Neural-network predictions for possibly hypothetical materials (not first-principles results):

When a neutral Se vacancy in SnSe2 (tin diselenide) in I4/mcm (in the selenium-rich limit) is calculated with ML-r2SCAN+rVV10, the E_form is 0.76 eV.

When a neutral Se vacancy in HfSe2 (hafnium diselenide) in P-3m1 (in the selenium-rich limit) is calculated with ML-r2SCAN+rVV10, the E_form is 3.85 eV.

When a neutral Ca vacancy in Ag8Ca3 in Im-3m (in the calcium-rich limit) is calculated with ML-r2SCAN, the E_form is 1.90 eV.

We ran ML-r2SCAN on a neutral Li vacancy in PdIr3CoLi in P21/c (in the lithium-rich limit) and found that its E_form is 2.01 eV.

We ran ML-r2SCAN on a neutral Ge vacancy in YGe in P63/mmc (in the germanium-rich limit) and found that its E_form is 2.12 eV.

We ran ML-r2SCAN+rVV10 on a neutral O vacancy in C7H13NO4 in Pc (in the oxygen-rich limit) and found that its E_form is 2.88 eV.

When a neutral O vacancy in Ba3IrO5 in Immm (O-rich) is calculated with ML-r2SCAN, the E_form is 3.33 eV.

We ran ML-r2SCAN on a neutral N vacancy in Ti5ON4 in Immm (in the nitrogen-rich limit) and found that its E_form is 2.90 eV.

When a neutral Pd vacancy in Pd6Cu12Zn3VTa2 in P-42m (in the palladium-rich limit) is calculated with ML-r2SCAN, the E_form is 1.84 eV.

We ran ML-r2SCAN on a neutral Mo vacancy in Pd3Mo5 in I4/mcm (in the molybdenum-rich limit) and found that its E_form is 1.78 eV.

When a neutral Pd vacancy in Mg3PdIn in C2/m (Pd-rich) is calculated with ML-r2SCAN, the E_form is 1.94 eV.

We ran ML-r2SCAN on a neutral Pt vacancy in Ca3Ag3Pt8 in Immm (Pt-rich) and found that its E_form is 1.00 eV.

We ran ML-r2SCAN+rVV10 on a neutral S vacancy in GaBeAsS in P212121 (in the sulfur-rich limit) and found that its E_form is 4.22 eV.

When a neutral O vacancy in AlGaHg2O4 in P-3m1 (in the oxygen-rich limit) is calculated with ML-r2SCAN, the E_form is 3.42 eV.

When a neutral Sc vacancy in AlSc5Ta in P4/mmm (in the scandium-rich limit) is calculated with ML-r2SCAN, the E_form is 1.58 eV.

We ran ML-r2SCAN on a neutral O vacancy in LaB2O4Br in P-1 (O-rich) and found that its E_form is 6.15 eV.

When a neutral S vacancy in C12H15O2S4Sb in P-1 (in the sulfur-rich limit) is calculated with ML-r2SCAN, the E_form is 0.70 eV.

When a neutral N vacancy in Ti12Y4La3BaN20 in P3m1 (in the nitrogen-rich limit) is calculated with ML-r2SCAN, the E_form is 2.65 eV.

When a neutral Ir vacancy in IrZr2Si2 in C2/m (in the iridium-rich limit) is calculated with ML-r2SCAN, the E_form is 3.13 eV.

We ran ML-r2SCAN on a neutral Ru vacancy in Mg3RuSi3 in C2/m (Ru-rich) and found that its E_form is 2.66 eV.

When a neutral Tb vacancy in TbYB8 in Pmmn (Tb-rich) is calculated with ML-r2SCAN, the E_form is 4.57 eV.

When a neutral C vacancy in TbTiC2 in Amm2 (C-rich) is calculated with ML-r2SCAN, the E_form is 1.33 eV.

We ran ML-r2SCAN on a neutral Ge vacancy in Al4GeO8 in C2/m (in the germanium-rich limit) and found that its E_form is 12.10 eV.

When a neutral Sc vacancy in CuSc5Ca6Te13 in P-6 (in the scandium-rich limit) is calculated with ML-r2SCAN+rVV10, the E_form is 2.91 eV.